amorphous Lu2O3–Ga2AsSb interface
functional: ML-r²SCAN with hybrid band edges
remark: a learned potential made the glass; this method failed a lab check
electron barrier: 2.28 eV

amorphous Si0.8Zn0.2O1.1N0.47–GaN interface
functional: ML-r²SCAN with hybrid band edges
remark: a learned potential made the glass; this method failed a lab check
electron barrier: 2.63 eV

amorphous Ge2Ta2O9 on monolayer MoTe2
functional: ML-r²SCAN with hybrid band edges
remark: a learned potential made the glass; this method failed a lab check
electron barrier: 0.61 eV

amorphous NdO2–GaN interface
functional: ML-r²SCAN with hybrid band edges
remark: a learned potential made the glass; this method failed a lab check; 4f levels left out
electron barrier: 1.56 eV

amorphous SnxZr1−xO2 (x = 0.8)–1L MoSe2 interface
functional: ML-r²SCAN with hybrid band edges
remark: a learned potential made the glass; this method failed a lab check
electron barrier: -1.18 eV

amorphous Ta0.8Y0.2O2.3–1L MoS2 interface
functional: ML-r²SCAN with hybrid band edges
remark: a learned potential made the glass; this method failed a lab check
electron barrier: 1.45 eV

amorphous CoO–Ge interface
functional: ML-r²SCAN with hybrid band edges
remark: a learned potential made the glass; this method failed a lab check
electron barrier: 1.78 eV

amorphous Ba0.7In0.3O1.15–GaN interface
functional: ML-r²SCAN with hybrid band edges
remark: a learned potential made the glass; this method failed a lab check
electron barrier: 0.37 eV